Calculated results with some random noise added

Within approximate HSE06, Ga on Al's site next to Hf on Al's site in theta-Al2O3 is found to have a binding energy at E_F = the conduction band's bottom of 0.6 eV.
Sr substituting for Hf next to Ta at a Hf site in monoclinic HfO2 was studied in approximate HSE06, where its pair binding energy (Sr_Hf(-2) + Ta_Hf(0) → Sr_Hf–Ta_Hf(-2)) equals 0.38 eV.
Within approximate HSE06, the first-neighbour pair formed by an interstitial Cu atom and a single C atom replacing O in α-quartz SiO2 (P3221) is found to have a stabilization energy of the pair in C_O(-2) + Cu_i(+1) → C_O–Cu_i(-1) of 2.92 eV.
Within approximate HSE06, the first-neighbour pair formed by C at a site normally held by O and Mg substituting for Ga in beta-Ga2O3 (remark: the host may rearrange around C_O–Mg_Ga(+3)) is found to have a binding energy (positive if they attract) (C_O(+4) + Mg_Ga(-1) → C_O–Mg_Ga(+3)) of 1.26 eV.
One Cl atom in place of a host Se atom next to a single Zn vacancy in zinc-blende ZnSe was studied in approximate HSE06, where its binding energy with pair and constituents neutral equals 2.69 eV.
N at an interstitial site and the H interstitial on neighbouring sites in 4H-SiC (P63mc) was studied in approximate HSE06 (remark: N_i can rearrange into a lower defect), where its binding energy (positive if they attract) (H_i(+1) + N_i(0) → H_i–N_i(+1)) equals 2.4 eV.
A nearest-neighbor pair of a N_i interstitial and an extra, interstitial H atom in wurtzite GaN (P63mc) was studied in approximate HSE06, where its pair binding energy (H_i(+1) + N_i(-1) → H_i–N_i(0)) equals 2.57 eV.
A nearest-neighbor pair of the As vacancy and a C_As substitution in zinc-blende AlAs was studied in approximate HSE06, where its complex binding energy for total charge +2 equals 1.61 eV.
A complex of a vacant oxygen site and a H_i interstitial in rutile TiO2 (P42/mnm) was studied in approximate HSE06 (remark: sensitive to the host's soft mode; the atom fills the vacancy), where its binding energy (positive if they attract) (between neutral defects) equals 0.39 eV.
Within approximate HSE06, N at an O site beside an As atom occupying a Ge site in rutile GeO2 is found to have a binding energy (positive if they attract) (Fermi level at the conduction band's bottom) of 0.13 eV.
Within approximate HSE06, one Ca atom in place of a host Y atom and Hf on the Y sublattice on neighbouring sites in bixbyite Y2O3 (remark: the host may rearrange around Ca_Y(+1)) is found to have a Fermi-level-dependent binding energy at the host's own trapped hole's level of -0.05 eV.
Within approximate HSE06, a complex of Mg substituting for In and a missing P atom in zinc-blende InP is found to have a binding energy for Mg_In(-1) + v_P(+3) → Mg_In–v_P(+2) of 0.74 eV.
Within approximate HSE06, one Al atom in place of a host Zr atom next to the N-on-O substitution in monoclinic ZrO2 (P21/c) (remark: the host may rearrange around Al_Zr–N_O(0)) is found to have a neutral complex dissociation energy of 2.56 eV.
Within approximate HSE06, the 1NN complex of H at an interstitial site with N on the Ge sublattice in germanium is found to have a complex binding energy for total charge 0 of 2.22 eV.
The 1NN complex of one H atom in an interstitial position with the H interstitial in wurtzite ZnO was studied in approximate HSE06, where its defect-pair binding energy for H_i(+1) + H_i(+1) + 2 e⁻ → H_i–H_i(0) equals -0.25 eV.
Ge substituting for Al adjacent to substitutional B on the Al site in wurtzite AlN was studied in approximate HSE06, where its binding energy (Fermi level at the conduction band's bottom) equals 0.91 eV.
The F_O-In_Sn complex in alpha-SnO (P4/nmm) was studied in approximate HSE06, where its neutral-state association energy equals 1.38 eV.
Se at a site normally held by Si as a nearest neighbour of Se on the Si sublattice in diamond cubic Si was studied in approximate HSE06, where its binding energy (positive if they attract) (Se_Si(+1) + Se_Si(+1) → Se_Si–Se_Si(+2)) equals 1.78 eV.
A complex of one Sn atom in place of a host Ga atom and Sn occupying one Ga site at nearest-neighbour separation in zinc-blende GaAs was studied in approximate HSE06, where its binding energy evaluated at mid-gap equals 0 eV.
A nearest-neighbor pair of the Zn vacancy and a vacant S site in zinc-blende ZnS was studied in approximate HSE06 (remark: the host may rearrange around v_S–v_Zn(+2)), where its fixed-charge binding energy (q = +2) equals 1.5 eV.
A vacancy left by a missing Al atom directly beside a single O vacancy in rhombohedral LaAlO3 was studied in approximate HSE06, where its binding energy for v_Al(-3) + v_O(+1) → v_Al–v_O(-2) equals 1.15 eV.
Within approximate HSE06, a complex of Si at an In site and a V_O vacancy in bixbyite In2O3 is found to have a binding energy associated with Si_In(+1) + v_O(+2) → Si_In–v_O(+3) of 0.42 eV.
Within approximate HSE06, a Cl atom occupying an O site next to Mg substituting for Cu in Cu2O (Pn-3m) (remark: Cl_O–Mg_Cu can rearrange into a lower defect) is found to have a pair binding energy (Cl_O(+1) + Mg_Cu(+1) → Cl_O–Mg_Cu(+2)) of -0.29 eV.
A nearest-neighbor pair of Si replacing a C atom and S replacing a C atom in diamond was studied in approximate HSE06, where its energy released by the reaction S_C(+1) + Si_C(0) → S_C–Si_C(+1) equals -0.44 eV.
N at a site normally held by Te in the first coordination shell of the Te vacancy in ZnTe (F-43m) was studied in approximate HSE06 (remark: N_Te–v_Te can rearrange into a lower defect; v_Te can rearrange into a lower defect), where its binding energy (attraction positive) for N_Te(-1) + v_Te(+2) → N_Te–v_Te(+1) equals 0.58 eV.
Within approximate HSE06, a vacant arsenic site beside silicon on the arsenic site in cubic BAs (remark: Si_As–v_As(-1) can rearrange into a lower defect; v_As(0) can rearrange into a lower defect) is found to have a complex binding energy for total charge -1 of 0.81 eV.
Within approximate HSE06, the Be_B-V_B pair in bulk hexagonal BN (remark: Be_B–v_B(0) can rearrange into a lower defect; Be_B–v_B(0) has rearranged away from the named sites; Be_B–v_B can rearrange into a lower defect; v_B can rearrange into a lower defect) is found to have a binding energy (positive if they attract) (Fermi level at the valence band's top) of 2.39 eV.